ML estimates for possibly hypothetical materials:

ML-r2SCAN with HSE06 band edges run on Sn2ZnO5 (No. 63), zinc-site copper (CuZn) (remark: further charges may be stable) finished: charge-state transition level (+/0) referenced to the VBM = 1.18 eV
ML-r2SCAN run on Cu3Al/amorphous hafnium oxide (remark: a learned potential made the glass; this method failed a lab check) finished: Φm,eff = 3.85 eV
ML-r2SCAN run on crystalline MoW on amorphous ZrO2 with 4.5 O/nm² between them (remark: a learned potential made the glass) finished: work of adhesion Wad for rigid separation = 3.15 J m⁻²
ML-r2SCAN run on Bi12Ni21Mn2Sr2Sb (No. 2), Ni_Sr + Sr_Ni antisite pair, charge: 0 finished: site-exchange energy for two neighboring atoms = 2.85 eV
ML-r2SCAN+D4 run on V5KTe11As (No. 1), (1-12) face finished: vacuum work function = 4.70 eV
ML-HSE06 run on Mg3B18C2 (No. 164) finished: predicted E_gap = 2.00 eV
ML-r2SCAN+rVV10 run on amorphous Ge49Se36S15 (remark: a learned potential made the glass) finished: formation energy = -0.13 eV atom⁻¹
ML-r2SCAN run on Li2UO14N4 (No. 14) finished: ion-clamped dielectric constant (r²SCAN) = 2.51